Please note that all values here are machine-learned estimates of the indicated method's results, not actual calculations or measurements. Some random noise has been added.

We consider the Pd(111)-on-baddeleyite-type ZrO2(111) interface carrying 1/3 ML of Mg (remark: not checked against measurements), for which the ML-r2SCAN relaxed separation energy per unit area is 1.3 J/m².
What does ML-r2SCAN give for the separation energy per unit area (after relaxation, impurity kept on the side that minimizes the energy) of the Ir(001)/antifluorite-type Na2O(111) stack with 5.8e14 Al atoms per square centimetre between the layers (remark: not checked against measurements)? 2.1 J/m2.
The entry for Na(110)/TiO2-ended SrTiO3(001) (cubic perovskite structure) with 13.2 atoms/nm² of B between film and substrate (remark: not checked against measurements) records the ML-r2SCAN relaxed work of separation (impurity left on the energetically preferred surface) as 1.00 J/m².
Estimated relaxed work of separation (impurity left on the energetically preferred surface) for Cu(001) bonded to Si2N2O(010) (sinoite structure) with B at an areal density of 11.6 nm^-2 in between (remark: not checked against measurements) (ML-r2SCAN): 1.92 J/m².
With ML-r2SCAN+rVV10, the work of separation (relaxed separated slabs minus the joined interface, per unit area, with the impurity on its preferred side) for Ni(111) in contact with N-ended ε-Fe2N-type Ta2N(-12-11) across an interface containing Mg at 10.8 atoms per nm² (remark: this method has passed no lab check, and failed one on pairs that react) is about 2.32 J/m².
Within the ML-r2SCAN+rVV10 approximation, the relaxed interfacial work of separation for the Mo(110)/bixbyite-type Y2O3(110) interface with 13.9 atoms/nm² of N (remark: this method failed a lab check: a work of adhesion's change between two substrates) takes the value 1.70 J/m².
We report the ML-r2SCAN+rVV10 impurity-modified work of separation for the Ta(110)-on-Al-ended Ti2AlN(0001) (211 MAX structure) interface carrying S at an areal density of 2.6 nm^-2 (remark: this method has passed no lab check, and failed one on pairs that react) as 2.9 J/m2.
The entry for Au(111)/IrO2(110) (rutile structure) with 1.1e15 Mg atoms per square centimetre between film and substrate (remark: not checked against measurements) records the ML-r2SCAN work of separation after relaxation as about 2.50 J/m2.
We report the ML-r2SCAN relaxed adhesion energy (work per area to split the interface, minimized over which surface keeps the impurity) for TaN-ended Ta2N(-12-11) (ε-Fe2N structure) covered first with 10.8 Cl atoms per square nanometre and then with Co(0001) (remark: not checked against measurements) as 0.5 J/m².
Evaluating the relaxed separation work (lower of the values for leaving the impurity on the film or on the substrate) for NiAl(110) deposited over a sheet density of 6.7e14 Cl atoms per cm² on W5Si3-type Mo5Si3(101) (remark: not checked against measurements) with ML-r2SCAN gives about 0.2 J/m2.
In this work, the separation energy per unit area (after relaxation, impurity kept on the side that minimizes the energy) for the TiAl(101)-on-CaO(001) (rock salt structure) interface carrying B at a dose of 1.3e15 cm^-2 (remark: this method failed a lab check: a work of adhesion's change between two substrates) at the ML-r2SCAN+rVV10 level is 1.49 J/m².
For Zn(0001) on β-YF3-type YF3(010) with 5.4 atoms/nm² of B trapped beneath the film (remark: this method failed a lab check: a work of adhesion's change between two substrates), the work of separation (relaxed, with the impurity staying on whichever surface gives the lower energy) expected from ML-r2SCAN+rVV10 is 0.4 J/m².
System: Cr(110) on lithium niobate-type LiTaO3(10-10) with 10.7 atoms of S per square nanometre where the two meet (remark: this method failed a lab check: a work of adhesion's change between two substrates); functional: ML-r2SCAN+rVV10; relaxed separation work (lower of the values for leaving the impurity on the film or on the substrate): about 0.38 J/m2.
Within ML-r2SCAN, the relaxed work of separation for Pd(111) deposited over 12.5 atoms/nm² of Al on C-ended WC(0001) (tungsten carbide structure) (remark: not checked against measurements) comes to 4.5 J/m2.
The relaxed work of adhesion that ML-r2SCAN assigns to the Cu(001)/ruthenium diboride-type RuB2(110) junction incorporating 4.6e14 atoms/cm² of Cl (remark: not checked against measurements) is 0.9 J/m².
At the ML-r2SCAN level, the work of adhesion (energy per area to part the interface into relaxed surfaces, leaving the impurity where the energy is lower) for a film of Sb(0001) on Ta-ended Ta2N(0001) (ε-Fe2N structure) with 11.0 atoms of S per square nanometre at the interface (remark: not checked against measurements) is 0.1 J/m².
Next is an overlayer of Ag(001) on corundum-type Al2O3(0001) with O impurities at 9.2e14 cm⁻² at the buried interface (remark: this method failed a lab check: a work of adhesion's change between two substrates), where ML-r2SCAN+rVV10 puts the relaxed work of separation (cost per unit area of detaching the film, with the impurity on the more favourable face) at about 1.52 J/m2.
Result for Ag(001) in contact with rutile-type MgF2(100) across an interface containing 1.2e15 atoms/cm² of F (remark: not checked against measurements), ML-r2SCAN level, relaxed separation work (lower of the values for leaving the impurity on the film or on the substrate): 0.9 J/m2.
